# Learned estimates of DFT results

crystal, space group, method, remark, result
InP(110) covered by PdAs2(110), -, ML-r²SCAN+rVV10, this method failed a lab check, W_sep 1.37 J/m^2
RaSrW2O2N4, Pc, ML-r²SCANh, -, E_f -1.54 eV atom⁻¹